Estimates, from a fitted model

Columns: ML-estimated band gap [eV]; ML-estimated bulk modulus [GPa]
Bi1.8Sb0.2YO4Cl is 2.36 76
CuIn0.2Ga0.8Se2 (I-42d, no. 122) is 1.50 64
Gd2S0.96Se0.04O2 is 4.44 116
Ba3LuO4Cl is 4.69 70
AlCuSeO is 2.35 89
ZnIn2Te2.58Se1.42 is 1.50 34.4
Cu0.7Zn0.3O is 1.38 94
Mn2Zr3Te5O18 is 3.33 59